Values estimated by a neural network for real and hypothetical materials.

[ML-DFT-r2SCAN] Rb2Al2As2O7 (space group P-3m1), for T = 300 K: lattice thermal conductivity κ_pure of isotopically pure material = 2.73 W/(m·K)